TbZn₄Ga₂Ni₅ (P2/m, no. 10) by ML-DFT-r2SCAN -> interband contribution to ε2 at 1 eV 33.7
Sc₂YRuBi (P4/mmm, no. 123) by ML-r2SCAN+rVV10 -> interband contribution to ε2 at 1 eV 17.8
ScZrAu2 (Amm2) by ML-DFT-r2SCAN -> interband contribution to ε2 at 1 eV 38.4
Ru₅Al₄Ge (P4/mmm, no. 123) by ML-DFT-r2SCAN -> interband contribution to ε2 at 1 eV 3.37